{"compound": "Nb₂O₅–ZrO₂–SiO₂ glass (31.6 mol% Nb₂O₅, 53.9 mol% ZrO₂, 14.5 mol% SiO₂)", "method": "ML-r²SCAN with HSE06's shift", "remark": "a learned potential made the glass; this method failed a lab check", "estimated Tauc gap [eV]": 4.36}
{"compound": "amorphous Mo64Al29Sc7 oxide", "method": "ML-r²SCAN with HSE06's shift", "remark": "a learned potential made the glass; this method failed a lab check", "estimated Tauc gap [eV]": 4.13}
{"compound": "amorphous Al51La49 oxynitride with 50% N", "method": "ML-r²SCAN with HSE06's shift", "remark": "a learned potential made the glass; this method failed a lab check", "estimated Tauc gap [eV]": 3.38}
{"compound": "Si₀.₅₆Al₀.₄₄O₀.₇₁N₀.₇₁ glass", "method": "ML-r²SCAN with HSE06's shift", "remark": "a learned potential made the glass; this method failed a lab check", "estimated Tauc gap [eV]": 5.06}